Predictions of a model fitted to DFT for known or invented materials.

* LaAg2ZnF8 in P-1: ML-r²SCAN plasma frequency 0.62 eV
* AgIn4Ga in I422: ML-r²SCAN plasma frequency 7.49 eV
* La10P3Te3 in P-62m: ML-r²SCAN plasma frequency 2.13 eV
* Ni4MgGe in F-43m: ML-r²SCAN plasma frequency 3.95 eV
* Sr2Pd6SiGa in C2/m: ML-r²SCAN plasma frequency 3.40 eV
* BaMg4Si2 in P4_2/mnm: ML-r²SCAN plasma frequency 2.76 eV
* Cu3Sn14Pd25Pt15 in P4/mbm: ML-r²SCAN plasma frequency 2.89 eV
* V4GaGeRu4 in R-3c: ML-r²SCAN plasma frequency 2.71 eV
* FeTiN2 in R-3m: ML-r²SCAN plasma frequency 3.25 eV
* AgSn5 in Cmmm: ML-r²SCAN plasma frequency 8.33 eV
* ScSr3Ir in P2_1: ML-r²SCAN+rVV10 plasma frequency 1.73 eV
* V3AlGe in Cmcm: ML-r²SCAN plasma energy in r2SCAN 2.25 eV
* Nb5Ru4B in Cmcm: ML-r²SCAN plasma frequency 3.11 eV
* YRh2Mn in C2/m: ML-r²SCAN plasma frequency 2.69 eV
* Rh2PdSi3 in Pbam: ML-r²SCAN plasma frequency 3.78 eV
* Hf2MnZn3 in R-3m: ML-r²SCAN plasma frequency 3.03 eV
* La5P4O in I4: ML-r²SCAN+rVV10 plasma frequency 2.65 eV
* K3Ni5Ca in Imma: ML-r²SCAN plasma frequency 2.43 eV
* Mg3PtAl3Ge2 in P-62m: ML-r²SCAN plasma frequency 4.30 eV
* La16Zn12PtRh3 in P321: ML-r²SCAN plasma frequency 2.20 eV
* ZrNi3Zn2 in P-3m1: ML-r²SCAN plasma frequency 3.91 eV
* Ca3Y2Sc3Zn7Au6 in R-3m: ML-r²SCAN plasma frequency 3.30 eV
* Zn7In14Ni6Pd in C2/m: ML-r²SCAN plasma frequency 4.83 eV
* Y3RhPt2In3 in P-62m: ML-r²SCAN plasma frequency 3.74 eV